Approximate values from a learned model for real and hypothetical materials.

Q: What does ML-r2SCAN+rVV10 with HSE06 band edges give for Pnma NaMgF3(001) on Pbca PdSe2(001)?
A: The valence-band offset (film minus the substrate) is -5.14 eV.

Task: estimate the ML-r2SCAN+rVV10 result for BaTe(100) with a Cu2GeSe3(010) overlayer (remark: this method failed a lab check).
Answer: work per unit area to separate the interface into two free surfaces 0.42 J m-2